Estimates, from a fitted model

Columns: ML-estimated highest Γ-point phonon frequency [cm⁻¹]; ML-estimated Young's modulus [GPa]
HfZnO3: 700 211
Rb2Si0.22Ti0.78F6: 710 33.1
Ga0.1MgO5.9Sb2: 820 259
P2PtSe7: 430 30.9
Sb1.98Ta0.02S3: 330 38.0
Fe6.34Ni2.66S8 [#225]: 380 120
TlSn2Br5: 160 22.1
Na0.686K0.014CoO2: 700 105
Ca3Ge3H2O10: 1700 90
Y3BrO4: 600 117
KAs3: 320 21.4
Pr2GeS5: 400 77
Rb2PdF4: 500 32.8
ReAs2Cl10: 440 15.7
Ba3GaO: 180 42.8
Sr2NiSO6: 1100 112